ML estimates (not simulated directly).

| compound | space group | theory | v$_F$,rms [×10⁵ m/s] |
|---|---|---|---|
| Mg4Au2Bi3 | P-31m | ML-r²SCAN | 8.2 |